Surrogate-model predictions

The first-neighbour pair formed by N at an interstitial site and one P atom in place of a host W atom in bulk 2H-WSe2 was studied in ML-predicted HSE06, where its binding energy (Fermi level at mid-gap) equals 1.17 eV. Within ML-predicted HSE06, a nearest-neighbor pair of a Mg_Zr substitution and an I atom occupying an O site in monoclinic ZrO2 is found to have a pair binding energy at total charge -2 of 1.31 eV. Within surrogate HSE06, substitutional Fe on the Al sublattice beside C in place of one N atom in wurtzite AlN is found to have a binding energy (positive if they attract) (Fermi level at the valence band's top) of 1.23 eV. Within estimated HSE06, a single Cr interstitial paired with substitutional Te on the Si site at nearest-neighbour distance in Si-I is found to have a binding energy evaluated at mid-gap of 0.11 eV. Within ML-HSE06, a tellurium atom occupying a silicon site beside an arsenic atom occupying a silicon site in 4H-SiC is found to have a binding energy (positive if they attract) (As_Si(+1) + Te_Si(+2) → As_Si–Te_Si(+3)) of -0.92 eV. Cd substituting for Ga adjacent to the P_O substitutional defect in β-Ga2O3 was studied in estimated HSE06, where its binding energy (positive if they attract) (Cd_Ga(-1) + P_O(+5) → Cd_Ga–P_O(+4)) equals 2.63 eV. Within surrogate HSE06, a single H interstitial and one Cd atom in place of a host Hf atom on neighbouring sites in hafnon (HfSiO4) is found to have a binding energy with the Fermi level at the valence band's top of 0.41 eV. C on O's site next to P on Zn's site in wurtzite ZnO (P63mc) was studied in estimated HSE06, where its neutral-state association energy equals 2.53 eV. Within ML-HSE06, C on N's site next to interstitial Na in h-BN (P63/mmc) is found to have a defect-pair binding energy for C_N(-1) + Na_i(+1) → C_N–Na_i(0) of 1.63 eV. Within ML-estimated HSE06, a complex of substitutional hafnium on the indium sublattice and silicon replacing an oxygen atom in bixbyite In2O3 is found to have a pair binding energy for a Fermi level at the host's own trapped hole's level of -1.85 eV. Within ML-predicted HSE06, the Cl-on-O substitution next to the Cl-on-O substitution in ceria (CeO2) (Fm-3m) is found to have a binding energy with the Fermi level at mid-gap of 0.24 eV. Within ML-estimated HSE06, the Cu_Si-S_O pair in quartz (SiO2) (P3221) is found to have an association energy for Cu_Si(0) + S_O(+1) → Cu_Si–S_O(+1) of 5.29 eV. In substituting for Sn and the Fe_i defect side by side in rutile SnO2 was studied in surrogate HSE06, where its binding energy when E_F lies at mid-gap equals 1.22 eV. Within ML-estimated HSE06, the Ga_Ge-Mo_Ge complex in diamond-cubic Ge (Fd-3m) is found to have a fixed-charge binding energy (q = +1) of 0.82 eV. The Mg_Ga-F_i pair in zinc-blende GaP was studied in ML-predicted HSE06, where its pair binding energy (Mg_Ga(-1) + F_i(+1) → Mg_Ga–F_i(0)) equals 0.89 eV. The first-neighbour pair formed by Zr occupying one Sn site and one O atom in place of a host Sn atom in α-SnO (P4/nmm) was studied in estimated HSE06, where its fixed-charge binding energy for O_Sn(0) + Zr_Sn(0) → O_Sn–Zr_Sn(0) equals 0.3 eV. Within estimated HSE06, a single F atom replacing O immediately neighbouring the Cr interstitial in anatase TiO2 (I41/amd) is found to have a binding energy with pair and constituents neutral of 0.09 eV. Nb on Ga's site next to a vacancy of Ga in wurtzite GaN was studied in ML-estimated HSE06, where its binding energy associated with Nb_Ga(+2) + v_Ga(-2) → Nb_Ga–v_Ga(0) equals 2.82 eV. Within ML-estimated HSE06, As on O's site next to In on Hf's site in Hf0.5Zr0.5O2 in hafnia's polar orthorhombic form, with Hf and Zr in alternate (001) planes is found to have a binding energy at E_F = the host's own trapped hole's level of 1.35 eV. Within estimated HSE06, the Al_In-B_In pair in zinc-blende InP (F-43m) is found to have a neutral complex dissociation energy of -0.11 eV. Within surrogate HSE06, a single P atom replacing Si as a nearest neighbour of the Ni interstitial in SiGe, ordered as zinc blende (the real alloy is random) is found to have a defect-pair binding energy for P_Si(+1) + Ni_i(0) + e⁻ → P_Si–Ni_i(0) of 0.1 eV. Gallium in place of one zinc atom paired with a Sc_Zn substitution in sphalerite ZnTe was studied in ML-estimated HSE06, where its energy lowering upon pairing, Ga_Zn(+1) + Sc_Zn(-1) → Ga_Zn–Sc_Zn(0) equals 0.47 eV. A complex of Sn on the Hf site and a Sr_Hf substitution in polar orthorhombic HfO2 (Pca21) was studied in estimated HSE06, where its neutral complex dissociation energy equals 0.42 eV. La substituting for Mg beside As on the O site in MgO (Fm-3m) was studied in estimated HSE06, where its defect-pair binding energy for As_O(+5) + La_Mg(+1) → As_O–La_Mg(+6) equals -1.53 eV.